Estimated by a model fitted to DFT

Compound	Symmetry	Case	Theory	Migration barrier [eV]
bixbyite yttrium oxide	-	Tiᵢ migration, q = +3	ML-hybrid DFT (HSE06)	1.9
diamond-cubic germanium	-	Auᵢ migration, q = +1	ML-predicted DFT (r2SCAN)	0.29
Si2N2O	Cmc21	C migration by the interstitial mechanism, orthorhombic, charge 0	ML-DFT (r2SCAN)	2.09
Y3Al5O12	Ia-3d	W migration by the interstitial mechanism, garnet, charge +6	ML-estimated DFT (r2SCAN)	1.95
ordered zincblende SiGe	-	Agᵢ migration, q = 0	ML-estimated DFT (r2SCAN)	0.45
SiC	F-43m	Ta migration by the interstitial mechanism, 3C, charge +2	ML-estimated DFT (r2SCAN)	1.84
wurtzite aluminum nitride	-	Pᵢ migration, q = +5	estimated hybrid DFT (HSE06)	3.08
diamond-cubic carbon	-	diffusion of carbon-site scandium via carbon vacancies, q = +1	estimated DFT (r2SCAN)	9.16